Values estimated by a neural network for materials that may not exist (not simulated directly)

When Nb2SiTe2 (I4/mmm) is calculated with ML-DFT-r2SCAN, the intraband plasma frequency is 3.09 eV. We ran ML-r2SCAN+rVV10 with HSE06 band edges on 1L-BiOBr supported on Ti3C2Cl2 (remark: this method failed a lab check) and found that its n-type Schottky barrier height is -0.15 eV. When Zn2BeSe3(1 1 2) (P-4m2) is calculated with ML-DFT-r2SCAN, the valence band maximum below the vacuum level is 6.08 eV. We ran ML-DFT-HSE06 on Ba3SrU2O9(1 0 -1) (P-1) (from the bulk band edges) and found that its valence band maximum below the vacuum level is 3.71 eV. We ran ML-DFT-r2SCAN on NaHf5InSbTe6 (C2/m) and found that its predicted Eg is 0.00 eV. When CoSn(BO3)2 (R-3) is calculated with ML-DFT-HSE06, the predicted Eg is 4.50 eV. We ran ML-r2SCAN+rVV10 on Bi(0001) on top of NbSi2(11−21) (remark: this method failed a lab check) and found that its interface separation energy is 1.00 J/m². When the (11-20) surface of K2W3O9(SO3) (P31c) is calculated with ML-DFT-r2SCAN, the γ_surf is 0.57 J/m². We ran ML-DFT-r2SCAN on Na6LaAs3 (R-3m) and found that its predicted Eg is 0.98 eV. We ran ML-DFT-r2SCAN on the amorphous HfO2/Al3Pb interface (remark: a learned potential made the glass; this method failed a lab check) and found that its effective work function (EWF) is 3.50 eV. We ran ML-r2SCAN+rVV10 on amorphous Zn83Ga17 oxide (remark: a learned potential made the glass) and found that its modulus of elasticity is 89 GPa. We ran ML-DFT-PBEsol on Eu3Nb2Ni36B21 (R-3m) and found that its resistivity ρ at 300 K is 52 micro-ohm cm.